# ML estimates

We ran ML-r2SCAN+rVV10 on MgAlLuOx glass (Mg:Al:Lu = 57:36:7) (remark: a learned potential made the glass) and found that its energy of formation is -3.09 eV/atom.